Rough figures, taken from calculations and perturbed at random

Q: What does approximate HSE06 give for W on Hf's site next to interstitial H in Hf0.5Zr0.5O2 in hafnia's polar orthorhombic form, with Hf and Zr in alternate (001) planes?
A: The binding energy of the pair in charge state 0 is 0.71 eV.

Q: What does approximate HSE06 give for interstitial O next to interstitial O in polar orthorhombic HfO2 (remark: the host may rearrange around O_i(+2))?
A: The fixed-charge binding energy for O_i(0) + O_i(+2) → O_i–O_i(+2) is 0.55 eV.

Task: estimate the approximate HSE06 result for the 1NN complex of the S_As substitutional defect with a vacancy left by a missing Ga atom in ZB GaAs (remark: v_Ga can rearrange into a lower defect).
Answer: binding energy of the pair in charge state 0 0.31 eV

Q: What does approximate HSE06 give for P replacing a Si atom beside Cl on the C site in 4H-SiC (space group P63mc) (remark: Cl_C–P_Si(+4) may not be converged)?
A: The complex binding energy for total charge +4 is -1.82 eV.

Task: estimate the approximate HSE06 result for the Cl_O-Hf_Al pair in corundum (Al2O3) (remark: Cl_O–Hf_Al(0) has rearranged away from the named sites; the host may rearrange around Cl_O–Hf_Al(0)).
Answer: binding energy of the neutral pair 2.06 eV

Task: estimate the approximate HSE06 result for the Ge_Y-Si_Y pair in bixbyite Y2O3 (remark: the host may rearrange around Ge_Y–Si_Y(+4)).
Answer: binding energy (Fermi level at the host's own trapped hole's level) 0.26 eV

Q: What does approximate HSE06 give for Zr on the Al sublattice and the Ca_Al substitutional defect on neighbouring sites in w-AlN?
A: The binding energy (positive if they attract) (Ca_Al(-1) + Zr_Al(0) → Ca_Al–Zr_Al(-1)) is 0.06 eV.

Task: estimate the approximate HSE06 result for N replacing a Ge atom next to a Sn atom occupying a Ge site in Ge-I.
Answer: defect-pair binding energy for N_Ge(-1) + Sn_Ge(0) → N_Ge–Sn_Ge(-1) 0.44 eV

Q: What does approximate HSE06 give for a nearest-neighbor pair of a Zn_Ga substitution and an In_Ga substitution in wurtzite GaN?
A: The binding energy associated with In_Ga(0) + Zn_Ga(0) → In_Ga–Zn_Ga(0) is 0.46 eV.